None of the values below was calculated or measured; each is a machine-learned estimate of what the named method would yield. Some random noise has been added.

Result for W(110) on MoSi2(101) (molybdenum disilicide structure) with a sheet density of 6.2e14 B atoms per cm² between them (remark: this method has passed no lab check, and failed one on pairs that react), surrogate r2SCAN+rVV10 level, relaxed work of separation (impurity left on the energetically preferred surface): 4.5 J/m².
Question: For MnP-type IrSi(011) coated with Au(001), with C impurities at 4.3e14 cm⁻² at the boundary (remark: not checked against measurements), what is the work of adhesion (energy per area to part the interface into relaxed surfaces, leaving the impurity where the energy is lower) in surrogate r2SCAN? Answer: about 1.25 J/m2.
For reference, the surrogate r2SCAN+rVV10 work of separation for Cu(001) on TiSi-ended Mn5Si3-type Ti5Si3(0001) with Si at 10.5 atoms per nm² where the two meet (remark: this method has passed no lab check, and failed one on pairs that react) is 2.6 J/m².
Applied to the TiN(001)/ζ-Fe2N-type V2C(110) interface with an amount of S equivalent to 0.33 ML (remark: this method has passed no lab check, and failed one on pairs that react), surrogate r2SCAN+rVV10 gives the relaxed separation energy per unit area as 1.2 J/m².
Density functional theory with surrogate r2SCAN+rVV10 puts the relaxed film-substrate work of separation for the Ru(0001)/MoO2(-101) (tugarinovite structure) stack with 7.4e14 C atoms per square centimetre between the layers (remark: this method has passed no lab check, and failed one on pairs that react) at about 1.7 J/m².
The impurity-modified work of separation that surrogate r2SCAN+rVV10 assigns to Sb(0001)/Hf-ended aluminium diboride-type HfB2(0001) with 4.9 C atoms per square nanometre between film and substrate (remark: this method has passed no lab check, and failed one on pairs that react) is 1.26 J/m2.
Result for an overlayer of Pt3Sn(111) on Y2Si2O7(110) (thortveitite structure) with O impurities at 4.4e14 cm⁻² at the buried interface (remark: not checked against measurements), surrogate r2SCAN level, interfacial work of separation (both surfaces relaxed, impurity retained by the one that binds it more strongly): 1.0 J/m².
Result for the Sb(0001)/Ta2C(01-11) (anti-CdI2 structure) interface with N at an areal density of 4.1 nm^-2 (remark: this method has passed no lab check, and failed one on pairs that react), surrogate r2SCAN+rVV10 level, film-substrate work of separation (including relaxation, with the impurity remaining on the surface where it is more stable): 0.6 J/m2.
Modelling the Au(001)/HfGeO4(001) (scheelite structure) interface with Ti impurities at 7.7e14 cm⁻² (remark: not checked against measurements) with surrogate r2SCAN, one finds that the relaxed film-substrate work of separation is 2.2 J/m².
